Machine-learning estimates, not calculations

With ML-r2SCAN+rVV10, we obtain for Fm-3m PrH2(111) on I4/m Ti5Se4(100) a work of separation of 0.86 J m⁻².

Calculations on Yb(111) (Fm-3m) with a Pt3Ge2(100) (Pnma) overlayer with ML-r2SCAN+rVV10 yield a work of separation of 3.77 J m⁻².

With ML-r2SCAN+rVV10, we obtain for V3B4(001) (Immm) with a Ti8C5(01-12) (R-3m) overlayer a work of separation of 6.03 J m⁻².

Calculations on LaNi2(110) (Fd-3m) with a Pb(100) (Fm-3m) overlayer with ML-r2SCAN+rVV10 yield a work of separation of 1.85 J m⁻².

Calculations on R-3c AlF3(01-12) on R-3c TeO3(01-12) with ML-r2SCAN+rVV10 yield a work of separation of 2.46 J m⁻².

With ML-r2SCAN+rVV10, we obtain for YB6(111) (Pm-3m) with a Co(0001) (P6_3/mmc) overlayer a work of separation of 3.05 J m⁻².

With ML-r2SCAN+rVV10, we obtain for Li3P(0001) (P6_3/mmc) with a WSe2(0001) (P6_3/mmc) overlayer a work of separation of 0.35 J m⁻².

With ML-r2SCAN+rVV10, we obtain for Si3N4(10-10) (P6_3/m) with a Sr3V2O8(01-12) (R-3m) overlayer a work of separation of 2 J m⁻².

With ML-r2SCAN+rVV10, we obtain for HgCdTe2(112) (P-4m2) [zincblende (110)] with a LaPt2(110) (Fd-3m) overlayer (remark: this method failed a lab check: work of separation) a work of separation of 1.65 J m⁻².

With ML-r2SCAN+rVV10, we obtain for ZnAl2Se4(100) (I-4) with an InPO4(011) (Cmcm) overlayer a work of separation of 1.41 J m⁻².

Calculations on Ta5B6(010) (Cmmm) with a Pd4S(001) (P-42_1c) overlayer with ML-r2SCAN+rVV10 yield a work of separation of 5.01 J m⁻².

With ML-r2SCAN+rVV10, we obtain for Al4CO4(110) (Cmc2_1) with a Nb5N6(0001) (P6_3/mcm) overlayer (remark: this method failed a lab check: work of separation) a work of separation of 2.03 J m⁻².

With ML-r2SCAN+rVV10, we obtain for P213 CoSi(100) on I-4 ZnAl2Te4(100) (remark: this method failed a lab check: work of separation) a work of separation of 0.65 J m⁻².

With ML-r2SCAN+rVV10, we obtain for MgF2(110) (P4_2/mnm) with a Ho(0001) (P6_3/mmc) overlayer (remark: this method failed a lab check: work of separation) a work of separation of 1.04 J m⁻².

With ML-r2SCAN+rVV10, we obtain for P63/mmc YSF(10-10) on P4/nmm LaSF(001) a work of separation of 0.48 J m⁻².

Calculations on AlB2(0001) (P6/mmm) with a Pt2Si(100) (I4/mmm) overlayer with ML-r2SCAN+rVV10 yield a work of separation of 3.53 J m⁻².

Calculations on Cu2ZnGeSe4(101) (I-42m) with a GeTe(11-20) (R3m) overlayer with ML-r2SCAN+rVV10 yield a work of separation of 0.57 J m⁻².

With ML-r2SCAN+rVV10, we obtain for MgPd(100) (Pm-3m) with a TaIr3(100) (Pm-3m) overlayer a work of separation of 4.36 J m⁻².

Calculations on Ca(001) bonded to YVO4(110) with ML-r2SCAN+rVV10 (remark: this method failed a lab check: a work of adhesion's change between two substrates) yield a work of separation of 1.33 J m⁻².

Calculations on R-3m Bi(01-12) on P63/mmc Ti(0001) with ML-r2SCAN+rVV10 yield a work of separation of 2.73 J m⁻².

With ML-r2SCAN+rVV10, we obtain for SrF2(111) (Fm-3m) with an AlAs(111)B (F-43m) overlayer a work of separation of 0.64 J m⁻².

Calculations on Ti4O5(100) (I4/m) with a PtSn(10-11) (P6_3/mmc) overlayer with ML-r2SCAN+rVV10 yield a work of separation of 2.88 J m⁻².

Calculations on HgCdTe2(112) (P-4m2) [zincblende (110)] with a Fe4N(110) (Pm-3m) overlayer with ML-r2SCAN+rVV10 (remark: this method failed a lab check: work of separation) yield a work of separation of 1.72 J m⁻².

Calculations on Tl(10-10) (P6_3/mmc) with a MnGa(001) (P4/mmm) overlayer with ML-r2SCAN+rVV10 yield a work of separation of 1.87 J m⁻².

With ML-r2SCAN+rVV10, we obtain for GeO2(100) (P4_2/mnm) with a Ti2C(100) (Fd-3m) overlayer (remark: this method failed a lab check: work of separation) a work of separation of 3.1 J m⁻².

With ML-r2SCAN+rVV10, we obtain for Ru(10-10) (P6_3/mmc) with a LiGa(100) (Fd-3m) overlayer a work of separation of 3.36 J m⁻².

With ML-r2SCAN+rVV10, we obtain for ZrOS(110) (P2_13) with a SrSnO3(001) (Pnma) overlayer a work of separation of 1.81 J m⁻².

Calculations on Cu(100) (Fm-3m) with a FeNi(101) (P4/mmm) overlayer with ML-r2SCAN+rVV10 yield a work of separation of 3.62 J m⁻².

Calculations on Mo2N(100) (I4_1/amd) with an Au(111) (Fm-3m) overlayer with ML-r2SCAN+rVV10 yield a work of separation of 2.72 J m⁻².

Calculations on LaZn5(10-10) (P6/mmm) with a Fe2B(101) (I4/mcm) overlayer with ML-r2SCAN+rVV10 yield a work of separation of 3.05 J m⁻².

With ML-r2SCAN+rVV10, we obtain for Re(0001) (P6_3/mmc) with an YZn(111) (Pm-3m) overlayer a work of separation of 3.32 J m⁻².

Calculations on ZrS(001) (P4/nmm) with an YCu5(0001) (P6/mmm) overlayer with ML-r2SCAN+rVV10 yield a work of separation of 1.58 J m⁻².